Surrogate-model predictions

{"compound": "4H-SiC", "system": "N–Bi defect pair (N_i–Bi_C)", "method": "ML-estimated HSE", "remark": "shallow levels aren't counted", "double donor level (2+/1+) above E_v [eV]": 0.69}